Estimates, from a fitted model

For each compound: ML-estimated band gap energy [eV]; ML-estimated total thermal conductivity [W/(m K)]; ML-estimated static dielectric constant; ML-estimated volume per atom [Å³ per atom]
CuInGeTe4: 0.75 1.69 14 30.2
GdOBr0.4I0.6: 4.69 2.42 12 23.1
ZnIn2S0.5Te3.5: 1.53 1.50 12 31.9
Ba0.37K0.63SbO3: 3.28 3.44 14 14.20
LuLiO2: 6.21 6.0 13 12.25
GaN0.81Sb0.19: 1.15 15.5 12 14.11
RbSe: 1.89 0.84 6.3 39.7
TiNaRb2Cl6 (space group Fm-3m): 2.23 0.80 7.0 26.9